Source of all values: a machine-learned model estimating the named method's output, not calculations or measurements. Some random noise has been added.

For reference, the surrogate r2SCAN work of separation (relaxed, with the impurity staying on whichever surface gives the lower energy) for the Ta(110)/MoN(10-10) (δ-MoN structure) boundary decorated with a sheet density of 6.2e14 C atoms per cm² (remark: not checked against measurements) is about 2.09 J/m2.
Surrogate r2SCAN predicts the solute segregation energy (energy with the dopant at its preferred interface site less that with it in the semiconductor) for Te on the Si sublattice in the interfacial region of PdGa/Si(110) (remark: an idealized interface) to be -2.4 eV.
Surrogate HSE06 predicts the pair binding energy for one Sb atom in place of a host In atom in the first coordination shell of a vacant O site in bixbyite In2O3 (remark: all defects neutral) to be about 0.39 eV.
In this work, the binding energy for SiGe (F-43m) with one Zr atom in an interstitial position sitting right next to substitutional Li on the Si site (remark: all defects neutral) at the surrogate HSE06 level is 2.64 eV.
Surrogate r2SCAN relaxed work of separation for AgMg(110) on Mg-ended aluminium diboride-type MgB2(0001) with a sheet density of 2.2e14 H atoms per cm² between them (remark: not checked against measurements): 1.6 J/m2.
At the surrogate HSE06 level, the binding energy (separated minus paired, all defects neutral) for a defect pair in monolayer MoSe2 with O on the Se sublattice next to a single Si atom replacing Mo is 0.5 eV.
Entry for Cl at an interstitial site paired with the Ru interstitial at nearest-neighbour distance in zinc-blende ZnS (remark: all defects neutral): surrogate HSE06 pair binding energy = 3.0 eV.
The surrogate r2SCAN number for the dopant segregation energy (best interface site relative to the semiconductor interior, negative if the interface is preferred) of an extra H atom between lattice sites where VIr meets Si(111) (remark: an idealized interface) is -1.5 eV.
The entry for the Co(0001)/fluorite-type ThO2(111) stack with B at a dose of 1.1e15 cm^-2 between the layers (remark: this method failed a lab check: a work of adhesion's change between two substrates) records the surrogate r2SCAN+rVV10 relaxed work of separation (cost per unit area of detaching the film, with the impurity on the more favourable face) as about 1.3 J/m².
